Within ML-r²SCAN, V3Ge on 4H-SiC(0001) is found to have an interfacial energy of 1.9 J m⁻².